Within ML-r²SCAN, In₁₈La₅Sr₃Ba₁₀ [Cmmm] is found to have an elastic stiffness C13 of 20 GPa.
Within ML-HSE, BaZrI₆O₁₈ [P-1] is found to have an estimated min. direct gap (incl. SOC) of 4.75 eV.
VTaHf₂C₄ [P2/m] was studied in ML-r²SCAN, where its elastic stiffness C11 equals 542 GPa.
Co₄Al₁₂Ta₄ZrHf₃ [P2/m] was studied in ML-r²SCAN, where its interband ε2 at 0.5 eV equals 64.
SnSrRb₂O₄ [I-4] was studied in ML-r²SCAN shifted to the HSE06 gap, where its Abbe value equals 30.0.
Within ML-r²SCAN+rVV10, Mg(0001) on top of Ag₂GeO₃(010), fit 2 is found to have a shortest interatomic distance across the interface of 1.94 Å.
Sn₁₁RhO₂₄ [Pmmm] was studied in ML-r²SCAN, where its phonon free energy at 600 K equals -31 meV atom⁻¹.
amorphous Ge₂₄Se₂₆Te₅₀ was studied in ML-r²SCAN+rVV10 (remark: a learned potential made the glass), where its mean bond length equals 2.573 Å.
Within ML-r²SCAN+rVV10, WC(10-10) on top of YSe(100) is found to have a shortest interatomic distance across the interface of 2.36 Å.
Pd₄₂Cu₇Al₅TaMg₂Li₇ [P4mm] was studied in ML-r²SCAN, where its light transmittance τv of a 10 nm layer equals 25.0 %.
Within ML-r²SCAN, Nb₂CaF₁₁ [Ibam] is found to have a phonon free energy at 600 K of -98 meV atom⁻¹.